Approximate values: calculated results with some random noise added.

The work of separation obtained with approximate r2SCAN+rVV10 for the hexagonal AcBr3(10-10)/orthorhombic P(010) interface is about 0.1 J/m².
Approximate HSE06 + SOC | the AlP0.1875As0.8125–Ga0.5625In0.4375P heterointerface on a (001) GaAs substrate | hole barrier from the first layer into the second | about -0.1 eV
As for SnS on MoTeSe, the electron barrier from the lower sheet into the upper with approximate r2SCAN+rVV10 with HSE06 band edges comes out at 0.7 eV.
[approximate HSE] The valence band offset (In0.25Ga0.75N less GaN) for the interface of In0.25Ga0.75N on GaN(0001) is 0.21 eV.
Modelling Sn for Si in plane 2 (site 3, with 2 Ti and 3 Si as neighbours) at a contact of amorphous Ti0.50Si0.50 on Si, sample 23 with approximate r2SCAN (VASP, relaxed), one finds that the segregation energy from the bulk is about -0.1 eV.
We report the approximate r2SCAN with HSE06 band edges electron barrier for NbH2 on Si(111) (remark: this method failed its lab check) as 0.23 eV.
For a system consisting of the selenium dopant replacing silicon at film site 13, next to 6 Ti and 1 Si atoms, in sample 8 of an amorphous Ti0.50Si0.50 contact to silicon, the approximate r2SCAN (VASP, unrelaxed, cutoff ev: 450, datasets: semicore, k points: 2) shift of the electron barrier is about -0.2 eV.
Using approximate r²SCAN, we find that the upper bound on the migration barrier (in all three dimensions) for vacancy-mediated Na diffusion on the Be sublattice in wurtzite beryllium monoxide (3- charge state) (remark: The guest and the vacancy have formal charges of one sign, so they may repel, and be kept together only by the definition) is about 2.2 eV.
The approximate r²SCAN functional places the lowest energy found relative to the nearest pair (charge -4, 4.17 Å apart) for the complex formed by Sr on the Hf site and C on the O site (Sr_Hf–C_O) in ordered Hf0.5Zr0.5O2 (No. 7, an ordered alloy) at about -0.89 eV.
The approximate HSE transition level below conduction band (+1/0) for the complex formed by an O self-interstitial and P on the Si site (O_i–P_Si) in quartz (silicon(IV) oxide) (No. 154) is about 4.86 eV.
For reference, the approximate r2SCAN+rVV10 with HSE06 band edges conduction offset (film less substrate) for Pca21 ZrO2(100) on Fd-3m Gd2Ti2O7(100) (remark: 4f levels left out) is about 2.18 eV.
Checked the approximate HSE06 + SOC shift of the electron barrier for Ga for Ge in plane 4 (site 7, with 3 Ge and 1 Si as neighbours) at a contact of amorphous Ti0.50(Si,Ge)0.50 on Si0.5Ge0.5, wide sample 7 and got 0.31 eV.
